Estimates, from a fitted model

Columns: ML-estimated enthalpy of formation from the elements [eV/atom]; ML-estimated melting point T_m [K]; ML-estimated thermal conductivity [W/(cm K)]; ML-estimated modulus of compression [GPa]; ML-estimated highest phonon frequency [cm-1]
Cs2LiLaCl6 | -2.51 990 0.0067 21 270
Ir0.8372Cr0.0728Se2 | -0.41 1400 0.0352 110 280
Rh2SeO6 | -0.86 1300 0.099 180 790
Pb₅WO₈ | -1.49 1100 0.0096 36 800
LaAu3 | -0.65 1500 0.200 90 130
LiTe | -0.83 870 0.0228 23 290
orthorhombic Ca₂TeO₅ (Pna2₁) | -2.48 2000 0.0262 120 780
HfO(SO₄) (hafnium oxide sulfate) | -2.51 1600 0.055 90 1300
SrSi₂O₅ | -3.26 1600 0.0276 110 1100
CuF3 | -1.59 700 0.0496 29 580
BaSiCo₂ | -0.33 1400 0.080 65 390
Rb3Na(WO4)2 | -2.33 1100 0.0120 31 940
RbLaCl₄ | -2.63 990 0.0106 26 220
SiRu₃ | -0.27 2000 0.186 280 310
Cs₃P | -0.39 750 0.00492 14 170
Na₅₀Si₂ | 0.01 380 0.85 7.3 190
BaZn(CO₃)₂ | -2.12 1200 0.0195 68 1400
ScLaZnO₄ | -3.28 2000 0.0287 140 680
monoclinic TeBiF₅ (C2/c) | -2.06 690 0.0074 29 520
GePt₂ | -0.39 1500 0.67 200 230
SnBr₃ | -0.82 380 0.0063 11 230
CSe | 0.64 310 0.061 6.6 1200
NiF₁.₂₅H₀.₇₅ | -1.34 760 0.156 66 1500
F4KLu | -3.97 1300 0.0298 54 450
tetragonal SmSBr (P4/nmm) | -2.32 1500 0.0123 35 280
Cd(ClO)2 | -0.56 570 0.0146 26 850
Te₂PtC₂O₈F₂ | -1.22 740 0.0157 32 1400
BrPt₂ | -0.05 1000 0.167 62 240
La3Si5 | -0.75 1800 0.127 76 400
KDy2BrO6 | -2.27 1500 0.0131 75 760
NaH₂ClO | -1.46 580 0.0185 23 2500
Se4Cl2O3 | -0.49 410 0.0169 15 690